These calculated values have been blurred a little, so none is exact.

Here the (0/-2) CTL above the VBM for the La<sub>Zr</sub>–H<sub>i</sub> pair in HfZrO<sub>4</sub> (#7, alloy with ordered site occupancy) is given by approximate HSE06 as 3.87 eV.
This section concerns Al on Zn's site next to Al on Zn's site in ZnTe (F-43m), whose association energy (neutral pair from neutral constituents, > 0 is attractive) in approximate HSE06 is about 0.8 eV.
In this work, the (+1/0) CTL above the VBM for V<sub>Zn</sub> in zincblende ZnS (remark: the host may rearrange around v_Zn(+1)) at the approximate HSE06 level is 0.2 eV.
For Be on Ga's site next to Ga on As's site in zinc-blende GaAs (F-43m), we find the approximate r2SCAN association energy (Be<sub>Ga</sub>[-1] + Ga<sub>As</sub>[+1] ⇌ (Be<sub>Ga</sub>-Ga<sub>As</sub>)[0], > 0 is attractive) to be about 0.46 eV.
For a (20-23) grain boundary in Ru with C in hole 3 and S for its roomy atom and its tight atom taken out, the ΔE<sub>seg</sub> per defect at the approximate r²SCAN (Ansatz, on a learned potential's structure, coarse mesh, grain ang: 14, relaxed ang: 10) level of theory is about -1.37 eV.
According to approximate r2SCAN, the Gibbs energy of GB segregation for F in Ta at 750 K equals -1.17 eV.
As for Sn<sub>Al</sub> in wurtzite AlN (#186), the (+1/-1) CTL above the VBM with approximate PBE0 comes out at about 4.7 eV.
For monolayer PtS2 on Ag(100) (remark: this method failed a lab check: a barrier's change between two contacts, against spectra), we find the approximate r²SCAN+rVV10 with HSE06 band edges φ<sub>Bn</sub> to be 0.76 eV.
With approximate PBE0, the (0/-2) CTL below the CBM for the V<sub>F</sub>–H<sub>i</sub> pair in α-CaF<sub>2</sub> (remark: the atom fills the vacancy; at or just beyond a band edge in HSE06) is -0.1 eV.
Using approximate r2SCAN, we find that the migration barrier in all three dimensions for Sn<sub>i</sub> migration in ZnTe (#216, zinc-blende, charge state 0) is about 0.2 eV.
Method: approximate r²SCAN+rVV10 with HSE06 band edges; property: CBO (ZrSSe − MoSSe); structure: ZrSSe on MoSSe; value: -1.35 eV.
Within the approximate PBE0 approximation, the association energy (C<sub>Al</sub>[+2] + Zn<sub>Al</sub>[+1] ⇌ (C<sub>Al</sub>-Zn<sub>Al</sub>)[+3], > 0 is attractive) for the C<sub>Al</sub>–Zn<sub>Al</sub> pair in sapphire (Al<sub>2</sub>O<sub>3</sub>) takes the value 0.4 eV.
[approximate HSE06 (Ansatz, unrelaxed)] The shift in the Schottky barrier for electrons for B for Si in plane 3 (site 2, with 4 Si as neighbours) at a contact of amorphous Ti0.50Si0.50 on Si, sample 22 is about 0.64 eV.
Note that the approximate HSE06 association energy (neutral pair from neutral constituents, > 0 is attractive) for the As<sub>Ge</sub>–Bi<sub>Ge</sub> pair in diamond-cubic Ge is 0.23 eV.
The diffusional activation energy that approximate r2SCAN assigns to migration of the Mg<sub>Ni</sub>–V<sub>Ni</sub> pair in Ni (#225, fcc) is 2.9 eV.
As for the Si<sub>La</sub>–O<sub>i</sub> pair in hexagonal La<sub>2</sub>O<sub>3</sub>, the association energy (Si<sub>La</sub>[+1] + O<sub>i</sub>[+1] ⇌ (Si<sub>La</sub>-O<sub>i</sub>)[+2], > 0 is attractive) with approximate PBE0 comes out at 0.32 eV.
As for Ba<sub>3</sub>V<sub>2</sub>O<sub>8</sub>(0001) with a ScAl<sub>3</sub>N<sub>4</sub>(010) [wurtzite (11-20)] overlayer, the W<sub>sep</sub> with approximate r²SCAN+rVV10 comes out at 0.80 J m-2.
Question: For Be in place of Ge or Si at the interface of Si0.5Ge0.5 on Si(110) (1.19×10¹⁴ per cm²) (remark: the alloy is an ordered stand-in), what is the energy at the Ge site in bulk Si<sub>0.5</sub>Ge<sub>0.5</sub> relative to the main interface site in approximate r2SCAN? Answer: -0.03 eV.
